# Machine-learning estimates (not first-principles results)

CuAsO₄ (space group C2/m), (101) slab, from the bulk band edges
functional: ML-r2SCAN
ionization potential (IP): 7.74 eV

Sc2(CN2)3 (space group C2/m), (110) surface, from the bulk band edges
functional: ML-r2SCAN
ionization potential (IP): 6.41 eV

AlLaCuS3 (space group Pnma), (212) surface, from the bulk band edges
functional: ML-HSE06
ionization potential (IP): 4.98 eV

InSe3 (space group P1), (010) surface, from the bulk band edges
functional: ML-HSE06
ionization potential (IP): 5.77 eV

C₁₄H₁₀O₂N₂Cl₂ (space group P1̄), (001) slab, from the bulk band edges
functional: ML-HSE06
ionization potential (IP): 6.13 eV

As₃O₅ (space group C2/m), (010) slab, from the bulk band edges
functional: ML-r2SCAN+U
ionization potential (IP): 6.34 eV

BaMg₂(BO₃)₂ (space group P1̄), (010) slab, from the bulk band edges
functional: ML-r2SCAN
ionization potential (IP): 6.05 eV

Gd2Zn2O5 (space group Pca21), (010) surface, from the bulk band edges
functional: ML-r2SCAN
ionization potential (IP): 5.28 eV

Rb₂BaMo₂O₈ (space group R3̄m), (011̄2) slab, from the bulk band edges
functional: ML-HSE06
ionization potential (IP): 7.61 eV

NiSnTeO6 (space group P-31c), (0001) surface, from the bulk band edges
functional: ML-r2SCAN+U
ionization potential (IP): 7.60 eV

CsKAuBi (space group Ama2), (120) slab, from the bulk band edges
functional: ML-HSE06
ionization potential (IP): 2.71 eV

ordered Mg₀.₅Zn₀.₅SiP₂ (space group P1), (010) slab, from the bulk band edges
functional: ML-r2SCAN
ionization potential (IP): 5.64 eV

Ti₄SnO₁₀ (space group Cmmm), (110) slab, from the bulk band edges
functional: ML-HSE06
ionization potential (IP): 8.40 eV

Na₃SrTaO₅ (space group P1̄), (013̄) slab, from the bulk band edges
functional: ML-r2SCAN
ionization potential (IP): 4.58 eV

ScBO₃ (space group R3̄c), (101̄1) slab, from the bulk band edges
functional: ML-r2SCAN+U
ionization potential (IP): 7.55 eV

CZnO₃ (space group C2/c), (110) slab, from the bulk band edges
functional: ML-r2SCAN+U
ionization potential (IP): 7.80 eV